- hexagonal Cs2In2Se3 (P-62m, hexagonal), (0001)-oriented surface: ML-r²SCAN+rVV10 ionization energy 2.9 eV
- orthorhombic BaZnGeTe4 (Ama2, orthorhombic), (110)-oriented surface: ML-r²SCAN ionization energy 5.5 eV
- hexagonal NaCaNbReO6 (P63mc, hexagonal), (10-10)-oriented surface: ML-r²SCAN ionization energy 3.8 eV
- Ir8S8I7Cl (P21), (001) surface: ML-r²SCAN+rVV10 ionization energy 5.5 eV
- monoclinic CaLaVMoO6 (P21, monoclinic), (10-1)-oriented surface: ML-r²SCAN ionization energy 3.5 eV
- Ca2H3B5O11 (C2), (20-1) surface: ML-r²SCAN ionization energy 6.7 eV
- cubic Y3BiO6 (Ia-3, cubic), (110)-oriented surface: ML-r²SCAN ionization energy 4.4 eV
- trigonal Ca9Pb3O2 (P-3m1, trigonal), (01-12)-oriented surface: ML-r²SCAN ionization energy 2.1 eV
- monoclinic KHgBr3 (P21/m, monoclinic), (010)-oriented surface: ML-r²SCAN+D4 ionization energy 6.8 eV
- triclinic Ca3Mo2PO11 (P-1, triclinic), (001)-oriented surface: ML-r²SCAN ionization energy 4.9 eV
- monoclinic CaSc2O4 (P21, monoclinic), (20-1)-oriented surface: ML-r²SCAN ionization energy 5.5 eV
- orthorhombic CdCrIrS4 (Imma, orthorhombic), (110)-oriented surface: ML-r²SCAN ionization energy 5.1 eV